GaNb₂Se₄ (No. 64), (001) surface by ML-r²SCAN => surface energy 0.09 J/m2
Pd with Si in solid solution (650 K) by ML-r²SCAN => free energy of segregation to grain boundaries -0.93 eV
β-Al₁.₂₅In₀.₂₅Ga₀.₅O₃/β-Al₁.₂₅In₀.₅Ga₀.₂₅O₃ interface on a (010) β-Ga₂O₃ substrate by an ML model of a dielectric-dependent hybrid + SOC (remark: this method failed a lab check) => hole barrier from the first layer into the second 0.01 eV
Bi₂Sb₄Ir₉ (No. 164) by ML-r²SCAN => bulk modulus 132 GPa
β-Ga₀.₅Al₁.₅O₃/β-AlGa₀.₅In₀.₅O₃ interface on a (010) β-Ga₂O₃ substrate by an ML model of a dielectric-dependent hybrid + SOC (remark: this method failed a lab check) => hole barrier from the first layer into the second -0.07 eV
Ta₄Ge (No. 82) by ML-r²SCAN => shear modulus 72 GPa
In₂AuGe (No. 65) by ML-r²SCAN => plasma frequency 7.27 eV
crystalline W₃Au/a-ZrO₂ by ML-r²SCAN (remark: a learned potential made the glass; this method failed a lab check) => effective work function 4.13 eV